README: all listed values are machine-learned estimates of what the stated method would give and should not be cited as calculations or measurements. Some random noise has been added.

Within the ML-estimated r²SCAN approximation, the segregation energy (negative when the best interface site is more stable than a site inside the semiconductor) for an interstitial Ti atom where RhGe meets Si(100) (remark: an idealized interface) takes the value -2.4 eV.
For a system consisting of the Sc3Si5 (AlB2 type with ordered vacancies)/Si(100) interface with the Co_i defect (remark: an idealized interface), the ML-estimated r²SCAN segregation energy per dopant atom is -2.4 eV.
Evaluating the full dissociation energy (cost of separating the cluster into a vacancy and individual dopants, all neutral) for a cluster of three In and one Mg substituted next to a vacancy in Ge with ML-estimated HSE06 gives 4.1 eV.
[ML-estimated r²SCAN] The interfacial segregation energy (energy at the preferred interface site, taking the semiconductor interior as zero) for an extra H atom between lattice sites at the interface that Si(110) forms with TaGe2 (remark: an idealized interface) is -1.5 eV.
The association energy (positive means attraction) for neutral defects obtained with ML-estimated HSE06 for the Be_Ga–Cl_i complex in zinc-blende GaP (F-43m, no. 216) is 1.1 eV.
If you need the complex binding energy for neutral pair from neutral constituents (positive if bound) for a B-for-Al substitution neighboring a Zr interstitial defect in alpha-alumina (R-3c, No. 167), ML-estimated HSE06 gives 4.8 eV.
[ML-estimated HSE06] The binding energy (positive if they attract) (between neutral defects) for C on O's site next to Y on Zr's site in HfZrO4 (Pc, an ordered alloy) is about 1.01 eV.
Turning to Sn at a site normally held by Ge at the interface between RhGe and Ge(100) (remark: an idealized interface), the ML-estimated r²SCAN segregation energy (dopant energy at the best interface site minus that inside the semiconductor) amounts to -0.64 eV.
The value we adopt for the ML-estimated HSE06 binding energy (positive if they attract) (between neutral defects) of a defect pair of substitutional Ru on the Ga site and substitutional Mo on the Ga site in cubic gallium monoarsenide is 0.5 eV.
In the ML-estimated HSE06 description of Sc on Ge's site next to interstitial Sc in zinc-blende SiGe (F-43m, an ordered alloy), the complex binding energy for neutral defects (> 0 is attractive) is 2.49 eV.
The capture energy (drop in energy on adding one neutral interstitial to the neutral cluster) obtained with ML-estimated HSE06 for the defect in Ge made by adding the Ru_i defect to a vacant site bordered by four C in substitutional positions is 2.6 eV.
System: Co at an interstitial site at the Si(100) face beneath a layer of Sn (remark: an idealized interface); functional: ML-estimated r²SCAN; interface segregation energy: -1.38 eV.
Property: binding energy (positive if they attract) (between neutral defects); system: Sc_Ga-Wᵢ in CuAu-I ordered In₀.₅Ga₀.₅As (ordered mixed crystal); ML-estimated HSE06 value: 0.49 eV.
With ML-estimated HSE06, the binding energy (positive if they attract) (between neutral defects) for Mn on Sn's site next to P on O's site in rutile SnO2 (P42/mnm) is about 1.49 eV.
